{"formula": "AsFHg3O4", "sg": "P213, no. 198", "xc": "ML-r2SCAN shifted to the HSE06 gap", "Abbe number": 13.4}
{"formula": "KNiPaCl6", "sg": "C2", "xc": "ML-r2SCAN+U+rVV10 shifted to the HSE06 gap", "Abbe number": 22.3}
{"formula": "Cs3K5Br8", "sg": "R-3m", "xc": "ML-r2SCAN+rVV10 shifted to the HSE06 gap", "Abbe number": 38.3}
{"formula": "SnCdCl4", "sg": "I41/amd", "xc": "ML-r2SCAN shifted to the HSE06 gap+SOC", "Abbe number": 15.9}
{"formula": "Co3F31Rb6RhSn", "sg": "P-1, no. 2", "xc": "ML-r2SCAN shifted to the HSE06 gap", "Abbe number": 13.4}
{"formula": "Br3MgNa", "sg": "R-3, no. 148", "xc": "ML-r2SCAN shifted to the HSE06 gap+SOC", "Abbe number": 34.5}
{"formula": "As2Cd2Mg5O12", "sg": "P1, no. 1", "xc": "ML-r2SCAN with independent particles and HSE06's gap", "Abbe number": 39.2}
{"formula": "FeLa2O6Rh", "sg": "Fm-3m, no. 225", "xc": "ML-r2SCAN shifted to the HSE06 gap", "Abbe number": 11.6}